Machine-learning estimates, not calculations

Dy2O2Te (101)/hexagonal ZnS (10-10)
functional: ML-estimated r2SCAN+rVV10
work of separation: 0.91 J/m²